a-HfSiO<sub>4</sub>/crystalline HfC interface, with 2 interfacial O atoms per nm²; ML-r²SCAN (remark: a learned potential made the glass; this method failed a lab check); effective gate work function φ<sub>m</sub>,eff: 5.67 eV
Cr<sub>2</sub>NiTe<sub>4</sub>(211) surface (Fd-3m); ML-r²SCAN+rVV10; surface energy per unit area: 0.75 J/m²